Properties predicted by machine learning for materials that may not exist (not simulated directly).

When KRb₂H₃Br₃Cl₃ [Ima2] is calculated with ML-r²SCAN+rVV10 shifted to the HSE06 gap, the theoretical maximum power conversion efficiency of a 0.5 μm thick solar cell from direct absorption is 0.0 %. When RbLiCeSe₃ [P2₁/m] is calculated with ML-r²SCAN+rVV10 shifted to the HSE06 gap, the theoretical maximum power conversion efficiency of a 0.5 μm thick solar cell from direct absorption is 19.2 %. When C₁₄H₁₄Br₂N₄Sn [P2/c] is calculated with ML-r²SCAN+rVV10 shifted to the HSE06 gap, the theoretical maximum power conversion efficiency of a 0.5 μm thick solar cell from direct absorption is 4.6 %. When PtPa2S6 [C2/c] is calculated with ML-r²SCAN shifted to the HSE06 gap, the theoretical maximum power conversion efficiency of a 0.5 μm thick solar cell from direct absorption is 22.6 %.